Estimates, from a fitted model

Columns: ML-estimated longitudinal sound velocity [km/s]; ML-estimated highest phonon frequency [cm⁻¹]; ML-estimated volume per atom [Å³]; ML-estimated formation enthalpy [eV/atom]; ML-estimated Debye temperature [K]
Mg1.98Be0.02Si0.49Sn0.5Bi0.01 is 5.9, 281, 23.5, -0.24, 425
Sr6Mn2Ga3Sb3S17 is 4.2, 397, 24.2, -1.37, 257
NiGe3As4 is 4.7, 288, 20.7, -0.14, 313
Fe5Bi3O12 (iron bismuth oxide) is 4.7, 805, 13.55, -1.53, 356
YbMg2Ge2 (ytterbium magnesium germanide) is 4.5, 269, 21.8, -0.54, 297
YbB (ytterbium boride) is 4.1, 531, 16.44, -0.47, 278
Sc2Sr3Si3O12 is 7.6, 971, 12.32, -3.57, 625
intermetallic Sr0.96Ca0.04 (Im-3m) is 2.7, 113, 55.6, -0.01, 144
Ce3SiC2 is 4.5, 583, 21.3, -0.61, 277
SmVFe is 4.0, 277, 18.52, -0.01, 237
CrNa2S2 (chromium sodium sulfide) is 4.7, 385, 21.0, -1.11, 293
PrHO is 5.2, 1070, 14.47, -2.39, 380